the Ni2In/BP (110) contact was studied in ML-r2SCAN with HSE06 band edges (remark: this method failed a lab check), where its n-type SBH equals 1.35 eV. Within ML-r2SCAN with HSE06 band edges, the ScRh3/Ga2AsP (110) contact (remark: this method failed a lab check) is found to have an n-type SBH of 0.98 eV.